Properties predicted by machine learning for known or invented materials (not simulated directly)

Calculations on non-crystalline Ga0.8In0.09Sn0.07Zn0.04O1.515 with ML-r²SCAN+rVV10 (remark: a learned potential made the glass) yield a per-atom formation energy of -1.95 eV atom⁻¹. With ML-r²SCAN+rVV10, we obtain for the (110) surface of CsFeTe2 in I-4m2 an E_vac − E_VBM of 3.89 eV. Calculations on TlCuMnS3 in I4/mmm with ML-r²SCAN+rVV10 yield an E_form of -0.57 eV atom⁻¹. With ML-r²SCAN with HSE06 band edges, we obtain for YPt2 on Si(110) (remark: this method failed a lab check) an n-SBH of 0.58 eV.